Ta$_3$Re$_2$C$_3$ (No. 139) was studied in ML-r2SCAN, where its shear modulus equals 195 GPa.
MgHfZnIn (No. 47) was studied in ML-r2SCAN, where its energy of formation equals -0.19 eV/atom.
Within ML-r2SCAN, Fe$_2$Co$_3$PdGaSi (No. 160) is found to have a predicted band gap of 0.00 eV.
Mo$_5$Mn$_3$ (No. 123) was studied in ML-r2SCAN, where its shear modulus equals 85 GPa.
SrIrSb (0 1 1) (No. 62) was studied in ML-r2SCAN+rVV10, where its work function equals 2.54 eV.
Within ML-r2SCAN, a neutral vacant O site in disodium tellurate (No. 227) (O-rich) is found to have a defect formation energy of 1.83 eV.
Within ML-r2SCAN, a neutral vacant O site in Bi$_2$In$_2$O$_7$ (No. 227) (O-rich) is found to have a defect formation energy of -0.13 eV.
Within ML-r2SCAN+D3, a-Se$_{43}$As$_{39}$S$_{13}$Ge$_5$ (remark: a learned potential made the glass) is found to have a formation energy of -0.05 eV/atom.
Within ML-r2SCAN+rVV10 with HSE06 band edges, gallium phosphate (01$\bar{1}$2) covered by palladium(111) is found to have an electron barrier of 2.86 eV.
Within ML-r2SCAN with HSE06 band edges, a La$_3$Se$_4$/Ga$_2$AsSb(001) Schottky contact (remark: this method failed a lab check) is found to have an electron barrier of -0.05 eV.
The tellurium self-interstitial in rhombohedral SbSiTe3 (R-3, no. 148) was studied in ML-r2SCAN+rVV10 with HSE06 band edges (remark: further charges may be stable), where its transition level above valence band (+1/0) equals 0.23 eV.
Within ML-r2SCAN, largely disordered ScY in contact with a-HfO$_2$ (remark: a learned potential made the glass) is found to have a unrelaxed work of separation of 4.44 J/m².
Cr3Te12IrRh2 (Amm2) was studied in ML-r2SCAN+rVV10, where its plasma frequency equals 1.95 eV.
Within ML-HSE06 with spin-orbit coupling where it matters, over all directions, Zn$_4$CuO$_5$ (No. 166) is found to have a mean electron mass of 1.29 m_e.
amorphous PbO-doped HfO$_2$ (22 mol% PbO) was studied in ML-r2SCAN+rVV10 (remark: a learned potential made the glass), where its density equals 9.15 g/cm³.
amorphous SiO2/HfO2 with an oxide layer of Po was studied in ML-r2SCAN (remark: a learned potential made the glass; this method failed a lab check; the HfO2 is largely crystalline), where its threshold shift equals -0.844 V.
Within ML-r2SCAN, Sr$_2$Ti$_5$Nb$_2$N$_4$O$_6$ (No. 5) is found to have an energy of formation of -2.42 eV/atom.
O migration by the vacancy mechanism in Ru3SiO8 (Immm) (path: the easiest) was studied in ML-r2SCAN on a learned potential's paths, where its migration barrier equals 1.69 eV.
Within an ML model of a dielectric-dependent hybrid + SOC, Ca0.5Pb0.5HfO3/K0.5Ag0.5NbO3 on La0.5Y0.5Ga0.5Sc0.5O3(001) (remark: this method failed a lab check) is found to have a hole barrier from the first layer into the second of 0.72 eV.
The (10-1) surface of BaSrPt2O6 (P21/c) (from the bulk band edges) was studied in ML-r2SCAN, where its ionization energy equals 4.70 eV.
Within ML-r2SCAN+rVV10 with HSE06 band edges, magnesium fluoride (101) covered by indium(101) is found to have an electron barrier of 2.68 eV.
Al on diamond(001) was studied in ML-r2SCAN with HSE06 band edges (remark: this method failed a lab check), where its electron barrier equals 4.55 eV.
Within ML-r2SCAN+rVV10 with HSE06 band edges, gallium phosphate (01$\bar{1}$2) covered by tin(100) is found to have an electron barrier of 2.42 eV.
Ca$_3$Ru in contact with a-ZrO$_2$ was studied in ML-r2SCAN (remark: a learned potential made the glass), where its unrelaxed work of separation equals 3.11 J/m².